Surrogate-model predictions

formula	theory	remark	result
hexagonal Sr(0001)/hexagonal Cr2AlC(0001) stack	estimated r2SCAN+rVV10	-	separation work 2.1 J m⁻²
cubic SrMg(100)/orthorhombic BaZnF4(010) stack	estimated r2SCAN+rVV10	this method failed a lab check: work of separation	separation work 0.75 J m⁻²
cubic Laves phase MgCu2(100)/layered hexagonal MgMoN2(0001) stack	estimated r2SCAN+rVV10	this method failed a lab check: work of separation	separation work 2.67 J m⁻²
Ag(001)–PbWO4(001) interface	estimated r2SCAN+rVV10	this method failed a lab check: a work of adhesion's change between two substrates	ideal work of separation (W_sep) 0.63 J m⁻²
Pnma Ir2Si(001) on P63/mmc Pt2Si3(0001)	estimated r2SCAN+rVV10	-	separation work 3.51 J m⁻²
Fm-3m Ba2MgWO6(100) on P-3m1 CaCd2Sb2(0001)	estimated r2SCAN+rVV10	-	separation work 0.8 J m⁻²
tetragonal Hf3Si2(110)/CrB-type TaB(111) stack	estimated r2SCAN+rVV10	-	separation work 4.52 J m⁻²
rhombohedral PdCoO2(0001)/B2 NdZn(100) stack	estimated r2SCAN+rVV10	-	separation work 4.99 J m⁻²
cubic GaP(110)/cubic PbTiO3(110) stack	estimated r2SCAN+rVV10	-	separation work 1.48 J m⁻²
orthorhombic Bi2GeO5(110)/orthorhombic ZrGeTe4(010) stack	estimated r2SCAN+rVV10	-	separation work 0.33 J m⁻²
Cmcm NiB(010) on Fd-3m HfMo2(111)	estimated r2SCAN+rVV10	-	separation work 4.21 J m⁻²
Fm-3m NbN(100) on Fm-3m BaF2(111)	estimated r2SCAN+rVV10	this method failed a lab check: work of separation	separation work 0.78 J m⁻²
trigonal Ti2O(0001)/orthorhombic Cs2S3(110) stack	estimated r2SCAN+rVV10	this method failed a lab check: work of separation	separation work 1.45 J m⁻²
scheelite-type CaZnF4(101)/orthorhombic SrCO3(001) stack	estimated r2SCAN+rVV10	-	separation work 1.14 J m⁻²
hexagonal Be(0001)/tetragonal BaWO4(001) stack	estimated r2SCAN+rVV10	this method failed a lab check: work of separation	separation work 0.53 J m⁻²
orthorhombic La3TaO7(110)/tetragonal CuGaSe2(101) stack	estimated r2SCAN+rVV10	-	separation work 1.14 J m⁻²